Machine-learning estimates, not calculations

Pd₄S(110)/BiOF(001) interface | ML-predicted r²SCAN+rVV10 (remark: this method failed a lab check: work of separation) | work of separation: 0.86 J/m²
Ni₃Ge(110)/NdCd(100) interface | ML-predicted r²SCAN+rVV10 | work of separation: 3.91 J/m²
Nb₃Sn(110)/Te(10-10) interface | ML-predicted r²SCAN+rVV10 (remark: this method failed a lab check: work of separation) | work of separation: 3.76 J/m²
I4/mcm Hf2Si(101) on Pnma Ru4Si3(001) | ML-predicted r²SCAN+rVV10 | work of separation: 4.02 J/m²
ScNiSb(100)/InP(100) interface | ML-predicted r²SCAN+rVV10 | work of separation: 2.19 J/m²
Fm-3m Pd(110) on P-3m1 CaCd2P2(10-11) | ML-predicted r²SCAN+rVV10 (remark: this method failed a lab check: work of separation) | work of separation: 2.47 J/m²
RhTe(10-10)/InGaO₃(0001) interface | ML-predicted r²SCAN+rVV10 (remark: this method failed a lab check: work of separation) | work of separation: 0.74 J/m²
P63/mmc Nb2AlC(10-10) on Pm-3m HfRu(110) | ML-predicted r²SCAN+rVV10 | work of separation: 3.41 J/m²
La₁₀Si₈O₃(10-10)/RhF₃(01-12) interface | ML-predicted r²SCAN+rVV10 (remark: this method failed a lab check: work of separation) | work of separation: 3.27 J/m²
CuPd(110) on SnO2(110) (rutile structure) | ML-predicted r²SCAN+rVV10 (remark: this method failed a lab check: a work of adhesion's change between two substrates) | work of separation: 1.64 J/m²
C2/m NbSb2(10-1) on Fd-3m LuIr2(111) | ML-predicted r²SCAN+rVV10 | work of separation: 2.38 J/m²
I4/mmm TiAl3(001) on Cmcm ZrTe5(010) | ML-predicted r²SCAN+rVV10 | work of separation: 1.22 J/m²
ScAs(100)/Ag₃Sn(001) interface | ML-predicted r²SCAN+rVV10 | work of separation: 0.92 J/m²
P42/mnm CrO2(110) on C2/m Ga2O3(100) | ML-predicted r²SCAN+rVV10 (remark: this method failed a lab check: work of separation) | work of separation: 0.65 J/m²
ZrGe₂(010)/Y₄C₅(100) interface | ML-predicted r²SCAN+rVV10 | work of separation: 2.03 J/m²
P63/mmc BN(0001) on Fm-3m RbI(100) | ML-predicted r²SCAN+rVV10 | work of separation: 0.25 J/m²